Estimated by a model fitted to DFT

{"formula": "fcc aluminum(100)/tetragonal molybdenum dioxide (101) interface", "xc": "ML-estimated r2SCAN+rVV10", "ideal work of separation [J/m^2]": 2.4}
{"formula": "hexagonal Nb4AlC3(0001)/hexagonal potassium bismuthide (10-10) interface", "xc": "ML-estimated r2SCAN+rVV10", "remark": "this method failed a lab check: work of separation", "ideal work of separation [J/m^2]": 0.9}
{"formula": "P6/mmm ScB2(0001) on P-4m2 AlInAs2(112) [zincblende (110)]", "xc": "ML-estimated r2SCAN+rVV10", "remark": "this method failed a lab check: work of separation", "ideal work of separation [J/m^2]": 2.3}
{"formula": "hexagonal Ta2GaC(0001)/tetragonal strontium molybdate (001) interface", "xc": "ML-estimated r2SCAN+rVV10", "remark": "this method failed a lab check: work of separation", "ideal work of separation [J/m^2]": 1.8}
{"formula": "cubic iron(110)/hexagonal molybdenum mononitride (10-11) interface", "xc": "ML-estimated r2SCAN+rVV10", "ideal work of separation [J/m^2]": 3.8}
{"formula": "FeB-type zirconium monogermanide (110)/orthorhombic BaSiN2(010) interface", "xc": "ML-estimated r2SCAN+rVV10", "remark": "this method failed a lab check: work of separation", "ideal work of separation [J/m^2]": 0.8}
{"formula": "β-Ta2N(10-10)/tetragonal platinum(II) sulfide (112) interface", "xc": "ML-estimated r2SCAN+rVV10", "remark": "this method failed a lab check: work of separation", "ideal work of separation [J/m^2]": 3.4}
{"formula": "fcc palladium(111)/cubic V3Ge(110) interface", "xc": "ML-estimated r2SCAN+rVV10", "ideal work of separation [J/m^2]": 5.1}
{"formula": "cubic ceria(111)/tetragonal magnesium fluoride (110) interface", "xc": "ML-estimated r2SCAN+rVV10", "ideal work of separation [J/m^2]": 0.7}
{"formula": "orthorhombic SrCaSi(001)/orthorhombic AlGaN2(100) [wurtzite (11-20)] interface", "xc": "ML-estimated r2SCAN+rVV10", "ideal work of separation [J/m^2]": 1.3}
{"formula": "Fm-3m HgPo(110) on P3221 SiO2(01-11)", "xc": "ML-estimated r2SCAN+rVV10", "remark": "this method failed a lab check: work of separation", "ideal work of separation [J/m^2]": 0.6}
{"formula": "B2 HoRh(110)/hexagonal nickel antimonide (0001) interface", "xc": "ML-estimated r2SCAN+rVV10", "ideal work of separation [J/m^2]": 3.1}
{"formula": "hexagonal niobium gallium carbide (0001)/MAX-phase Ti2AlN(0001) interface", "xc": "ML-estimated r2SCAN+rVV10", "ideal work of separation [J/m^2]": 6}
{"formula": "F-43m SiC(110) on P42/nmc HfO2(100)", "xc": "ML-estimated r2SCAN+rVV10", "ideal work of separation [J/m^2]": 2.2}
{"formula": "nickel monoaluminide (110)–magnesium aluminate (001) interface", "xc": "ML-estimated r2SCAN+rVV10", "remark": "this method failed a lab check: a work of adhesion's change between two substrates", "ideal work of separation [J/m^2]": 0.6}
{"formula": "Fm-3m NaBr(100) on Fm-3m SrF2(110)", "xc": "ML-estimated r2SCAN+rVV10", "ideal work of separation [J/m^2]": 0.3}
{"formula": "orthorhombic indium monosulfide (010)/tetragonal barium tritelluride (100) interface", "xc": "ML-estimated r2SCAN+rVV10", "ideal work of separation [J/m^2]": 0.6}
{"formula": "hexagonal niobium disilicide (10-10)/hexagonal Ta3AlC2(0001) interface", "xc": "ML-estimated r2SCAN+rVV10", "ideal work of separation [J/m^2]": 4.2}
{"formula": "cubic barium fluoride (110)/tetragonal rubidium azide (001) interface", "xc": "ML-estimated r2SCAN+rVV10", "ideal work of separation [J/m^2]": 0.5}
{"formula": "L12 trinickel silicide (110)/rhombohedral alumina(01-12) interface", "xc": "ML-estimated r2SCAN+rVV10", "remark": "this method failed a lab check: work of separation", "ideal work of separation [J/m^2]": 1.7}
{"formula": "monoclinic niobium diantimonide (001)/cubic lithium chloride (100) interface", "xc": "ML-estimated r2SCAN+rVV10", "remark": "this method failed a lab check: work of separation", "ideal work of separation [J/m^2]": 0.7}
{"formula": "orthorhombic Zr3AlN(021)/cubic cadmium selenide (100) interface", "xc": "ML-estimated r2SCAN+rVV10", "remark": "this method failed a lab check: work of separation", "ideal work of separation [J/m^2]": 2.2}
{"formula": "tetragonal TiGa3(101)/tetragonal Cu2HgSiTe4(110) interface", "xc": "ML-estimated r2SCAN+rVV10", "remark": "this method failed a lab check: work of separation", "ideal work of separation [J/m^2]": 1.4}
{"formula": "tetragonal iron platinum (101)/fcc lead(100) interface", "xc": "ML-estimated r2SCAN+rVV10", "ideal work of separation [J/m^2]": 2}